Estimates, from a fitted model

# ML-estimated phononic thermal conductivity [W/mK]; ML-estimated compression modulus [GPa]; ML-estimated atomic volume [Å³]
cubic europium strontium ruthenium antimonide Eu₀.₀₉₆Sr₀.₈₆₄Ru₄Sb₁₁.₉₄ (Im3̄, no. 204): 1.81 98 23.7
Cu₀.₀₁Bi₂S₁.₈Te₁.₂: 0.73 39.6 28.9
Bi-Au-Ru compound BiAuRu₂: 3.48 159 17.33
Ge₂Sb₂Se₅: 0.62 44.3 25.3
cadmium copper phosphide CdCuP: 1.55 86 16.83
orthorhombic barium aluminum antimonide Ba₃AlSb₃ (Cmce, no. 64): 0.85 30.7 38.0
nickel aluminum sulfide NiAl₂S₄: 9.0 52 18.37
copper indium aluminum telluride CuIn₀.₂Al₀.₈Te₂: 4.17 51 27.5
ZnPIr: 4.67 168 14.76
MgCu₂Ge₀.₉Sn₀.₁Te₄: 2.56 49.2 27.9
SmAu0.08Pt0.92P3: 3.67 136 18.37
ZnAg2SnTe4: 1.06 39.4 31.1
Al2Eu5Bi6: 1.06 37.4 33.5
SiSSb₆: 1.27 35.8 27.9
Zr-Fe-Bi compound ZrFeBi: 5.7 102 19.91
CoSi₀.₈₇Se₀.₁₃: 6.8 180 11.89
K0.0176Cu0.8624Ag0.1InTe2: 2.38 40.1 30.0
Tm-In-Cu compound TmInCu: 4.11 85 20.3
Ca5Ga2Sb6: 1.20 43.9 28.9
Mg3Sb4Te9S9: 1.13 28.2 27.3
OsGe₀.₃Sb₂Te₀.₇: 1.79 92 23.7
europium copper silver antimonide EuCu₁.₇₈₃₆Ag₀.₀₃₆₄Sb₂: 1.47 58 22.3
CsZnAsSe3: 0.64 17.2 30.7
CdSnSb2 (I-42d): 2.77 47.8 33.9
titanium manganese iridium boride Ti₂MnIr₃B₃: 10.6 280 11.36
copper mercury selenide Cu₂HgSe₂: 0.79 60 20.3
Mg₄Si₃Ag₄S₁₂: 1.12 56 20.9
TlGdTe2: 0.80 31.7 34.1
Nb-Mg-Bi compound Nb₂MgBi₂: 2.69 76 22.6
MgGeSb2: 6.3 49.0 30.4
tetragonal manganese silver arsenide MnAgAs (P4/nmm, no. 129): 1.68 69 17.83
BPdSn: 5.8 145 14.92